According to ML-DFT (r2SCAN), ZrRuCrGe (space group F-43m) has an abs. cross section per particle volume (small sphere in water, 400–700 nm) of 7.8 μm²/μm³.
At the ML-DFT (r2SCAN) level, Nb₄W₅ (space group Im3̄m) shows an abs. cross section per particle volume (small sphere in water, 400–700 nm) of 12 μm²/μm³.
At the ML-DFT (r2SCAN) level, NiRh3Al5O (space group I-4m2) shows an abs. cross section per particle volume (small sphere in water, 400–700 nm) of 21 μm²/μm³.
At the ML-DFT (r2SCAN) level, Ca₂In₂NiPd₃ (space group P3m1) shows an abs. cross section per particle volume (small sphere in water, 400–700 nm) of 30 μm²/μm³.
According to ML-DFT (r2SCAN), AuF₈Yb₂ (space group P312) has an abs. cross section per particle volume (small sphere in water, 400–700 nm) of 2.3 μm²/μm³.
According to ML-DFT (r2SCAN), CeGaIr₂Pt₆Sr₁₂ (space group P2/m) has an abs. cross section per particle volume (small sphere in water, 400–700 nm) of 25 μm²/μm³.
According to ML-DFT (r2SCAN), Ga3IrZn (space group C2/c) has an abs. cross section per particle volume (small sphere in water, 400–700 nm) of 10 μm²/μm³.
At the ML-DFT (r2SCAN) level, Au₂Ca₂Sn (space group P4₂/mnm) shows an abs. cross section per particle volume (small sphere in water, 400–700 nm) of 23 μm²/μm³.
According to ML-DFT (r2SCAN), GaRu₅Sc₄ (space group P4/mmm) has an abs. cross section per particle volume (small sphere in water, 400–700 nm) of 15 μm²/μm³.
At the ML-DFT (r2SCAN) level, Nb₄S₂Tl (space group I4/mmm) shows an abs. cross section per particle volume (small sphere in water, 400–700 nm) of 13 μm²/μm³.
According to ML-DFT (r2SCAN), AuNi₃Y₄ (space group Pmm2) has an abs. cross section per particle volume (small sphere in water, 400–700 nm) of 20 μm²/μm³.
According to ML-DFT (r2SCAN), Rh9Te16 (space group P2/m) has an abs. cross section per particle volume (small sphere in water, 400–700 nm) of 14 μm²/μm³.
According to ML-DFT (r2SCAN), Sc2Ni3Al5 (space group Cmc21) has an abs. cross section per particle volume (small sphere in water, 400–700 nm) of 16 μm²/μm³.
At the ML-DFT (r2SCAN) level, Au₁₁GaSc (space group C2/m) shows an abs. cross section per particle volume (small sphere in water, 400–700 nm) of 20 μm²/μm³.
According to ML-DFT (r2SCAN), Ga₃Mg₅ (space group I4/mcm) has an abs. cross section per particle volume (small sphere in water, 400–700 nm) of 8.3 μm²/μm³.
At the ML-DFT (r2SCAN) level, Ge₃Pd₄PtSr₂ (space group P4̄m2) shows an abs. cross section per particle volume (small sphere in water, 400–700 nm) of 29 μm²/μm³.